Properties predicted by machine learning for possibly hypothetical materials (not simulated directly):

ML-r²SCAN on a learned potential's paths run on CoMnBa6 (space group P-31c), barium hopping between interstitial positions, path: the easiest finished: migration barrier = 0.21 eV
ML-r²SCAN on a learned potential's paths run on V2RaO6 (space group Pbam), radium hopping between interstitial positions, ion charge: 2, path: the easiest finished: migration barrier = 1.57 eV
ML-r²SCAN+rVV10 on a learned potential's paths run on ErCsO2 (space group P63/mmc), oxygen vacancy diffusion, ion charge: -2, path: the easiest finished: migration barrier = 1.11 eV
ML-r²SCAN on a learned potential's paths run on RuCaAs2 (space group P4/nmm), ruthenium vacancy diffusion, path: the easiest finished: migration barrier = 1.83 eV
ML-HSE06 on a learned potential's paths run on IrAsSe (space group R-3), arsenic hopping between interstitial positions, ion charge: 2, path: the easiest finished: migration barrier = 1.16 eV
ML-r²SCAN on a learned potential's paths run on Ba3ScBiSb2 (space group C2/m), Ba migration by the vacancy mechanism, charge: 3, path: the easiest finished: migration barrier = 0.81 eV
ML-r²SCAN on a learned potential's paths run on ZnTiO3 (space group Pnma), O migration by the vacancy mechanism, charge: -2, path: the easiest finished: migration barrier = 0.72 eV
ML-r²SCAN+rVV10 on a learned potential's paths run on SrSe2 (space group I4/mcm), strontium hopping between interstitial positions, ion charge: 2, path: the easiest finished: migration barrier = 0.31 eV
ML-r²SCAN on a learned potential's paths run on Be2AlMo2Ti (space group P63/mmc), aluminum hopping between interstitial positions, path: the easiest finished: migration barrier = 0.41 eV
ML-HSE06 on a learned potential's paths run on Sr3Cs3As2P4 (space group P-62m), cesium vacancy diffusion, ion charge: 2, path: the easiest finished: migration barrier = 0.54 eV
ML-HSE06 on a learned potential's paths run on Ti4O6NF (space group Cm), oxygen vacancy diffusion, ion charge: 2, path: the easiest finished: migration barrier = 0.84 eV
ML-HSE06 on a learned potential's paths run on CsCaP3O9 (space group P-6c2), Cs migration by the interstitial mechanism, charge: 1, path: the easiest finished: migration barrier = 1.03 eV
ML-HSE06 on a learned potential's paths run on bismuth selenide (Bi2Se3) (space group P61), selenium hopping between interstitial positions, path: the easiest finished: migration barrier = 0.50 eV
ML-r²SCAN on a learned potential's paths run on AlGaZn (space group P3m1), aluminum vacancy diffusion, path: the easiest finished: migration barrier = 0.57 eV
ML-r²SCAN on a learned potential's paths run on Ir3Hg (space group Pm-3m), iridium vacancy diffusion, path: the easiest finished: migration barrier = 1.82 eV
ML-r²SCAN on a learned potential's paths run on BaMo2O6 (space group C2221), Ba migration by the vacancy mechanism, charge: 2, path: the easiest finished: migration barrier = 1.76 eV
ML-HSE06 on a learned potential's paths run on BaSb2O6 (space group Cmcm), Sb migration by the vacancy mechanism, charge: 3, path: the easiest finished: migration barrier = 2.21 eV
ML-HSE06 on a learned potential's paths run on Ga4Ge3SiSe4 (space group R-3m), silicon hopping between interstitial positions, ion charge: 1, path: the easiest finished: migration barrier = 0.77 eV
ML-HSE06 on a learned potential's paths run on BaSe (space group Fm-3m), Se migration by the interstitial mechanism, path: the easiest finished: migration barrier = 0.25 eV
ML-HSE06 on a learned potential's paths run on Nb2Ba2O7 (space group Cmc21), barium vacancy diffusion, ion charge: 2, path: the easiest finished: migration barrier = 1.71 eV
ML-r²SCAN on a learned potential's paths run on La2Zr2Br3 (space group C2/m), Br migration by the interstitial mechanism, path: the easiest finished: migration barrier = 0.89 eV
ML-r²SCAN on a learned potential's paths run on MgAl2O4 (space group P21/m), Mg migration by the vacancy mechanism, charge: 2, path: the easiest finished: migration barrier = 1.09 eV
ML-r²SCAN+rVV10 on a learned potential's paths run on nickel selenide (NiSe) (space group F-43m), nickel hopping between interstitial positions, ion charge: 2, path: the easiest finished: migration barrier = 0.43 eV
ML-r²SCAN+rVV10 on a learned potential's paths run on Sr2PtHfO6 (space group Fm-3m), Sr migration by the interstitial mechanism, charge: 2, path: the easiest finished: migration barrier = 1.18 eV
ML-r²SCAN on a learned potential's paths run on Ru2CaO5 (space group P42/mnm), calcium vacancy diffusion, ion charge: 1, path: the easiest finished: migration barrier = 1.60 eV
ML-r²SCAN on a learned potential's paths run on zinc sulfide (ZnS) (space group P63mc), sulfur vacancy diffusion, ion charge: -2, path: the easiest finished: migration barrier = 1.69 eV
ML-r²SCAN+rVV10 on a learned potential's paths run on SnCu2ZnSr2Se6 (space group Pmma), strontium hopping between interstitial positions, ion charge: 2, path: the easiest finished: migration barrier = 0.76 eV
ML-r²SCAN on a learned potential's paths run on Al2Ta3LaO12 (space group R-3), lanthanum vacancy diffusion, ion charge: 3, path: the easiest finished: migration barrier = 3.20 eV
ML-r²SCAN on a learned potential's paths run on copper(I) tetrathiomolybdate (Cu2MoS4) (space group I-42m), copper vacancy diffusion, ion charge: 2, path: the easiest finished: migration barrier = 1.22 eV
ML-HSE06 on a learned potential's paths run on Bi2YDyN4 (space group Cc), dysprosium vacancy diffusion, ion charge: 3, path: the easiest finished: migration barrier = 2.63 eV
ML-r²SCAN on a learned potential's paths run on AlMg3Li3P4 (space group F-43m), aluminum vacancy diffusion, ion charge: 3, path: the easiest finished: migration barrier = 1.69 eV
ML-r²SCAN+rVV10 on a learned potential's paths run on ordered Hg0.125Mg0.875Te (space group F-43m), magnesium vacancy diffusion, ion charge: 2, path: the easiest finished: migration barrier = 0.82 eV